Crystal & Symmetry & System & Method & Remark & Result \\
\hline
BrCl$_5$Rb$_2$Ta & I4mm, No. 107 & - & ML-r2SCAN+rVV10 & - & atomic volume 28.4 Å³/atom \\
AlAs & F-43m & C on As's site & ML-DFT-HSE06 & further charges may be stable & E$_{CBM}$ - E(0/1-) 2.02 eV \\
LiLaSe2 & R-3m & - & ML-r2SCAN+rVV10 shifted to the HSE06 gap & - & estimated absorption onset energy minus bandgap 0.786 eV \\
FeRh (110)/B$_4$C (010) contact & - & - & ML-r2SCAN+rVV10 with HSE06 band edges & this method failed a lab check & φ$_{Bp}$ 1.39 eV \\
H$_4$N$_2$O$_2$S$_7$Te & P2$_1$, No. 4 & - & ML-r2SCAN+rVV10 & - & bandgap pressure coefficient α$_P$ -125 meV/GPa \\
AlBiPd & Pnma, No. 62 & - & ML-DFT-r2SCAN & - & Im ε$_{inter}$ at ħω = 1.25 eV 35.6 \\
Ba$_2$ClCs$_2$NO & I4mm, No. 107 & - & ML-r2SCAN+rVV10 and r2SCAN & - & polaron binding energy for holes 144 meV \\
YZn (100) grown on MnPt (110) & - & - & ML-r2SCAN+rVV10 & - & contact potential difference -0.85 eV \\
F$_3$SV & P2$_1$/c, No. 14 & (10-1) surface, from the bulk band edges & ML-DFT-HSE06 & - & CBM depth below vacuum 5.39 eV \\
PS$_4$Y & P-1, No. 2 & at T = 300 K & ML-r2SCAN+rVV10 & - & polycrystalline lattice thermal conductivity (100 nm grain size) 1.69 W m⁻¹ K⁻¹ \\
Au$_2$Nb & C2/m, No. 12 & - & ML-DFT-r2SCAN & - & C12 146 GPa \\
Br$_3$Cl$_4$PoV$_3$ & P3m1, No. 156 & - & ML-r2SCAN+rVV10 & - & E 25.4 GPa \\
ScB$_{12}$ contact on InGaAs$_2$ (001) & - & - & ML-r2SCAN with HSE06 band edges & this method failed a lab check & φ$_{Bp}$ 0.74 eV \\
MgMo$_4$V$_5$ & P4/mmm, No. 123 & - & ML-r2SCAN+rVV10 & - & magnitude of the spin polarization at the Fermi level 1.1 % \\
Ga$_9$O$_2$Te$_{13}$Tl$_3$ & P-6, No. 174 & - & ML-DFT-r2SCAN & - & C44 13.5 GPa \\
Nb$_4$O$_{21}$Ra$_5$Sr$_6$ & Cm, No. 8 & - & ML-DFT-r2SCAN & - & average ħω_LO 54.0 meV \\